Crystal & Space group & System & Method & Remark & Result \\
\hline
P2H3C4O4 & P2_1/c, No. 14 & - & ML-r2SCAN+rVV10 & - & CBM effective mass 4.4 m₀ \\
Ca3PdN & Pm-3m, No. 221 & neutral Va_N, N-rich conditions & ML-r²SCAN & - & formation enthalpy 2.19 eV \\
rhombohedral Ba3As2O8 (0001)/tetragonal MgF2 (100) junction, fit 2 & - & - & ML-r2SCAN+rVV10 with HSE06 band edges & - & valence-band edge of Ba3As2O8 above that of MgF2 5.59 eV \\
Hf7Zr7Sc2Ni14S43 & P21/m & - & ML-r2SCAN+rVV10 & - & predicted band gap 0.00 eV \\
Lu2NiO5 & P212121 & - & ML-HSE06 & - & ε∞ 5.79 \\
Cu3In on amorphous ZrO2 & - & - & ML-r²SCAN & a learned potential made the glass & work of separation with slabs frozen at the interface geometry 0.61 J m⁻² \\
Ba4Ir3TaO12 & R-3m, No. 166 & - & ML-HSEsol & - & predicted band gap 1.46 eV \\
V3MoP4 & Pmm2, No. 25 & - & ML-r²SCAN & - & free-carrier plasma frequency 2.57 eV \\